# Values estimated by a neural network for materials that may not exist (not simulated directly)

[ML-r²SCAN] HfZrNi4In2 (P-6m2): plasmonic quality −ε1/ε2 at 633 nm = 0.00